Properties predicted by machine learning (not first-principles results)

With ML-r2SCAN, we obtain for NaO4PZn (#62) (at 300 kelvin) a lattice contribution to thermal conductivity in the isotopically pure limit of 2.5 W/m·K.